Machine-learning estimates for possibly hypothetical materials (not simulated directly):

Calculations on CoLa2O4 [I4/mmm] with ML-r2SCAN+U and HSE06 yield a static permittivity of 49.5.
With ML-r2SCAN, we obtain for CeCuGa2(111) surface [P4/mmm] a work function of 3.38 eV.